{"formula": "amorphous Pb19.7Hf10.1La9.6B2.5O58.1", "xc": "ML-r2SCAN with HSE06's shift", "remark": "a learned potential made the glass; this method failed a lab check", "refractive index at a wavelength of 633 nm": 2.226}
{"formula": "amorphous Ti15.4La9.7Nb8.4O66.4", "xc": "ML-r2SCAN with HSE06's shift", "remark": "a learned potential made the glass; this method failed a lab check", "refractive index at a wavelength of 633 nm": 2.221}
{"formula": "amorphous Lu28.7P8.1O63.2", "xc": "ML-r2SCAN with HSE06's shift", "remark": "a learned potential made the glass; this method failed a lab check", "refractive index at a wavelength of 633 nm": 1.874}
{"formula": "amorphous Te20.8Ta4.6Zr3.9Si3.3O67.4", "xc": "ML-r2SCAN with HSE06's shift", "remark": "a learned potential made the glass; this method failed a lab check", "refractive index at a wavelength of 633 nm": 2.088}
{"formula": "amorphous Si24.3Ca5.1Zn3.6Zr3.3O63.8", "xc": "ML-r2SCAN with HSE06's shift", "remark": "a learned potential made the glass; this method failed a lab check", "refractive index at a wavelength of 633 nm": 1.606}
{"formula": "amorphous Sn25.4Hf5.1Ga3.4O66.1", "xc": "ML-r2SCAN with HSE06's shift", "remark": "a learned potential made the glass; this method failed a lab check", "refractive index at a wavelength of 633 nm": 2.054}
{"formula": "amorphous Ti29.6B3.1Bi1.4O65.9", "xc": "ML-r2SCAN with HSE06's shift", "remark": "a learned potential made the glass; this method failed a lab check", "refractive index at a wavelength of 633 nm": 2.382}
{"formula": "amorphous Zr15.7Ti10.7Te7O66.7", "xc": "ML-r2SCAN with HSE06's shift", "remark": "a learned potential made the glass; this method failed a lab check", "refractive index at a wavelength of 633 nm": 2.222}
{"formula": "amorphous Al54Si39Zr7 oxide", "xc": "ML-r2SCAN with HSE06's shift", "remark": "a learned potential made the glass; this method failed a lab check", "refractive index at a wavelength of 633 nm": 1.627}
{"formula": "amorphous Si24.9La7.3Ti2.4O65.5", "xc": "ML-r2SCAN with HSE06's shift", "remark": "a learned potential made the glass; this method failed a lab check", "refractive index at a wavelength of 633 nm": 1.655}
{"formula": "amorphous Nb26.9Ca3B1.6Y1.3O52.4N14.8", "xc": "ML-r2SCAN with HSE06's shift", "remark": "a learned potential made the glass; this method failed a lab check", "refractive index at a wavelength of 633 nm": 2.339}
{"formula": "amorphous Al69Zr31 oxide", "xc": "ML-r2SCAN with HSE06's shift", "remark": "a learned potential made the glass; this method failed a lab check", "refractive index at a wavelength of 633 nm": 1.868}
{"formula": "amorphous Si31.6Ca6.5O46.4N15.5", "xc": "ML-r2SCAN with HSE06's shift", "remark": "a learned potential made the glass; this method failed a lab check", "refractive index at a wavelength of 633 nm": 1.657}
{"formula": "amorphous Si75Y25 oxynitride with 5% N", "xc": "ML-r2SCAN with HSE06's shift", "remark": "a learned potential made the glass; this method failed a lab check", "refractive index at a wavelength of 633 nm": 1.642}
{"formula": "amorphous Si23.6B7.7Ca7.7Y3.9O26.8N30.3", "xc": "ML-r2SCAN with HSE06's shift", "remark": "a learned potential made the glass; this method failed a lab check", "refractive index at a wavelength of 633 nm": 1.843}
{"formula": "amorphous Si24.7Zr5.9Mg4.2O65.3", "xc": "ML-r2SCAN with HSE06's shift", "remark": "a learned potential made the glass; this method failed a lab check", "refractive index at a wavelength of 633 nm": 1.606}
{"formula": "amorphous Al50Sr25Si25 oxide", "xc": "ML-r2SCAN with HSE06's shift", "remark": "a learned potential made the glass; this method failed a lab check", "refractive index at a wavelength of 633 nm": 1.618}
{"formula": "amorphous Hf18Si11.5Ta3.3O67.2", "xc": "ML-r2SCAN with HSE06's shift", "remark": "a learned potential made the glass; this method failed a lab check", "refractive index at a wavelength of 633 nm": 1.868}
{"formula": "amorphous SiN0.613 (density 2.558 g/cm³)", "xc": "ML-r2SCAN with HSE06's shift", "remark": "a learned potential made the glass; this method failed a lab check", "refractive index at a wavelength of 633 nm": 3.08}
{"formula": "amorphous Al18.2Ti10.9Hf7.3O63.6", "xc": "ML-r2SCAN with HSE06's shift", "remark": "a learned potential made the glass; this method failed a lab check", "refractive index at a wavelength of 633 nm": 2.004}
{"formula": "amorphous Hf30.6Mg6.5Si1.1O45.1N16.7", "xc": "ML-r2SCAN with HSE06's shift", "remark": "a learned potential made the glass; this method failed a lab check", "refractive index at a wavelength of 633 nm": 2.229}
{"formula": "amorphous Si75B25 oxynitride with 22% N", "xc": "ML-r2SCAN with HSE06's shift", "remark": "a learned potential made the glass; this method failed a lab check", "refractive index at a wavelength of 633 nm": 1.568}
{"formula": "amorphous Si53Zr47 oxide", "xc": "ML-r2SCAN with HSE06's shift", "remark": "a learned potential made the glass; this method failed a lab check", "refractive index at a wavelength of 633 nm": 1.787}
{"formula": "amorphous Si29.5Mg8.3O52.3N10", "xc": "ML-r2SCAN with HSE06's shift", "remark": "a learned potential made the glass; this method failed a lab check", "refractive index at a wavelength of 633 nm": 1.605}
{"formula": "amorphous H52Zn26Ta22 oxide", "xc": "ML-r2SCAN with HSE06's shift", "remark": "a learned potential made the glass; this method failed a lab check", "refractive index at a wavelength of 633 nm": 1.906}
{"formula": "amorphous Hf20.1La11.9Al4O64", "xc": "ML-r2SCAN with HSE06's shift", "remark": "a learned potential made the glass; this method failed a lab check", "refractive index at a wavelength of 633 nm": 2.032}
{"formula": "amorphous Hf91Ge9 oxide", "xc": "ML-r2SCAN with HSE06's shift", "remark": "a learned potential made the glass; this method failed a lab check", "refractive index at a wavelength of 633 nm": 2.066}
{"formula": "amorphous Sn43Si25Zn20P12 oxide", "xc": "ML-r2SCAN with HSE06's shift", "remark": "a learned potential made the glass; this method failed a lab check", "refractive index at a wavelength of 633 nm": 1.813}
{"formula": "amorphous Te11.8Sn11.1W4.5Ge4.5O68.2", "xc": "ML-r2SCAN with HSE06's shift", "remark": "a learned potential made the glass; this method failed a lab check", "refractive index at a wavelength of 633 nm": 2.027}
{"formula": "amorphous Si21.4Ca19O55.5N4.2", "xc": "ML-r2SCAN with HSE06's shift", "remark": "a learned potential made the glass; this method failed a lab check", "refractive index at a wavelength of 633 nm": 1.670}
{"formula": "amorphous Al27.5Si6.2Y5O61.2", "xc": "ML-r2SCAN with HSE06's shift", "remark": "a learned potential made the glass; this method failed a lab check", "refractive index at a wavelength of 633 nm": 1.688}
{"formula": "amorphous La53Ti24Sr23 oxide", "xc": "ML-r2SCAN with HSE06's shift", "remark": "a learned potential made the glass; this method failed a lab check", "refractive index at a wavelength of 633 nm": 2.033}